LaY4Al5 (P4/mmm) by ML-r2SCAN meta-GGA -> Young's modulus 88 GPa